triclinic Na2SnHf2O7 [P-1] was studied in ML-r²SCAN, where its mh* equals 4.4 mₑ.
Within ML-r2SCAN+U+rVV10, NaCuCrCl6 [C2] is found to have a mh* of 8.6 mₑ.
TbNbS4 [C2/c] was studied in ML-r²SCAN, where its mh* equals 0.91 mₑ.
Within ML-r²SCAN, tetragonal KZr2(AsO4)3 [I-4m2] is found to have a mh* of 4.5 mₑ.